{"formula": "Ge1−xSnx (x = 0.03125)–Ge heterointerface on GaAs(001)", "xc": "ML-HSE06 + SOC", "remark": "this method failed a lab check", "electron barrier from the first layer into the second [eV]": 0.05}
{"formula": "palladium (Pd)", "case": "dilute solid solution of iron", "xc": "ML-DFT-r2SCAN", "heat of solution from its element [eV]": -0.81}